// Li$_4$La$_2$Cd$_2$Sn$_2$S$_{11}$: ML-estimated fundamental gap is 3.09 eV
The ML-estimated band gap of Sr3ZnGe2PtO10 is 2.85 eV.
The ML-estimated bandgap of Ba0.97Ca0.03Sb2S4 is 1.58 eV (room temperature).
Slide 4: In2FeS3.68Se0.32 at a glance
ML-estimated band gap: 1.3 eV
Note that the room-temperature ML-estimated band-gap energy of MnSc$_2$CuO$_6$ is 1.0 eV.
Bear in mind that (NH$_4$)$_2$RbGaF$_6$ has an ML-estimated band gap of 7.73 electronvolts.
AlZrNO$_2$ (I2$_1$2$_1$2$_1$, orthorhombic) possesses an ML-estimated band gap E_g of 3.84 electron-volts.
Table 1. Selected properties of Rb$_{0.6}$Na$_{0.4}$GeCl$_3$. ML-estimated energy gap: 3.8 eV